Machine-learning estimates, not calculations

Within ML-r²SCAN+rVV10, a film of cubic NiAl(111) on rhombohedral NaHF2(01-12) (remark: this method failed a lab check: work of separation) is found to have a work of separation of 0.8 J/m².
Within ML-r²SCAN+rVV10, a film of monoclinic ZnAs2(100) on cubic ZnS(110) is found to have a work of separation of 0.3 J/m².
a film of tetragonal TiAl3(001) on α-NaFeO2-type KBiS2(11-20) was studied in ML-r²SCAN+rVV10 (remark: this method failed a lab check: work of separation), where its work of separation equals 1.6 J/m².
Within ML-r²SCAN+rVV10, a film of orthorhombic Ni3B(011) on cubic Laves phase YRh2(100) is found to have a work of separation of 3.5 J/m².
Within ML-r²SCAN+rVV10, P6/mmm ScB2(10-11) on P4/nmm TaMoN(001) is found to have a work of separation of 2.2 J/m².
a film of tetragonal CuAu(110) on orthorhombic PtSi(011) was studied in ML-r²SCAN+rVV10, where its work of separation equals 2.5 J/m².
Within ML-r²SCAN+rVV10, a film of orthorhombic Zr3AlN(001) on cubic YPt3(100) is found to have a work of separation of 5.2 J/m².
Within ML-r²SCAN+rVV10, a film of monoclinic HfTe3(001) on cubic SrMg(111) is found to have a work of separation of 1.4 J/m².